Machine-learning estimates, not calculations

Crystal, Space group, Case, Theory, Remark, E(-/0) - E_VBM [eV]
4H-CSi, #186, beryllium dopant on a silicon site neighboring a lithium interstitial, ML-estimated HSE, shallow levels aren't counted, 0.49